Properties predicted by machine learning for materials that may not exist (not first-principles results):

Task: estimate the ML-r2SCAN shifted to the HSE06 gap result for Na3PtGa3O8 [#166].
Answer: direct absorption at 589 nm 0.0 per μm

Task: estimate the ML-DFT (r2SCAN) result for Pt2CuAu8 [#12].
Answer: least unscreened plasma energy over polarisations 6.17 eV